Estimates, from a fitted model

ML-estimated static dielectric constant:
Ca2CrO5 is 9
Y6Al4Fe3Co3O24 is 15
B0.4Hg0.6MnO3 is 16
Fe2MnZnO6 (No. 14) is 20
K2Li3InO4 is 10
Be0.8Mg0.2O is 8.0
C28H26N4S3.8Br0.2 is 4.3
PbTi0.27Hf0.73O3 is 140
CeVSe4 (No. 141) is 14
MnNi2F6 is 5.2
Na6Be2W3S14 is 7.6
EuTeRhO6 (No. 163) is 12
RbAlGeO4 is 6.3
AgZnAsO4 is 7.5
Sr2Tm4Si3Bi4O20 is 27
Ca1.98Ba0.02FeAlO5 (No. 46) is 14
CsZn0.32W1.68O6 is 16
ZrTa2S7 is 37
NiHfW3O12 is 18
Ca4GdCo3O10 is 15
Ba3Ca3Fe12Mo2O30 is 17
Cd3CuSi3O10 is 7.9
Gd2ZnO4 is 14
fluoralforsite (Ba5P3O12F) is 10